Approximate values: calculated results with some random noise added.

Evaluating the segregation energy (from the interior of Si) for substitutional Be on Ge or Si sites at the Si0.75Ge0.25/Si(001) interface (1.69×10¹⁴/cm²) (remark: the alloy is an ordered stand-in) with approximate r2SCAN gives -0.3 eV.
For interfacial As-site O in the In0.25Ga0.75As/GaAs(001) heterostructure (1.56×10¹⁴/cm²), the approximate HSE06 segregation energy (from the interior of GaAs) is about -0.25 eV.
Using approximate r2SCAN, we find that the segregation energy (from the interior of Ge) for Br as an interstitial at the interface of Ge on Si(001) (0.84×10¹⁴ per cm²) is 0.09 eV.
When substitutional Fe on the Al or Ga site at the Al0.25Ga0.75N/GaN(0001) heterointerface (2.85×10¹⁴/cm²) is treated with approximate HSE06, the segregation energy (from the interior of GaN) is -0.03 eV.
The short answer is that the approximate r2SCAN segregation energy (from the interior of Si) for substitutional N on Ge or Si sites at the Ge/Si(110) interface (1.59×10¹⁴/cm²) (remark: another sort of site lies lower) is about -0.2 eV.
Based on approximate r2SCAN, the segregation energy (from the interior of Si0.5Ge0.5) for substitutional Be on Ge or Si sites at the Si0.5Ge0.5/Ge(001) interface (1.55×10¹⁴/cm²) (remark: the alloy is an ordered stand-in) is estimated at -0.43 eV.
Based on approximate HSE06, the segregation energy (from the interior of Si0.75Ge0.25) for the Cl interstitial at the interface between the Si layer and the underlying Si0.75Ge0.25(001) (1.66×10¹⁴/cm²) (remark: the alloy is an ordered stand-in) is estimated at 0.0 eV.
The approximate HSE06 number for the segregation energy (from the interior of In0.5Ga0.5As) of interfacial As-site S in the In0.5Al0.5As/In0.5Ga0.5As(001) heterostructure (1.44×10¹⁴/cm²) is about 0.0 eV.
Within approximate HSE06, the segregation energy (from the interior of Si0.75Ge0.25) for Sb_Ge or Sb_Si at the interface between Si and the Si0.75Ge0.25(001) substrate (1.66×10¹⁴/cm²) (remark: the alloy is an ordered stand-in) comes to about 0.03 eV.
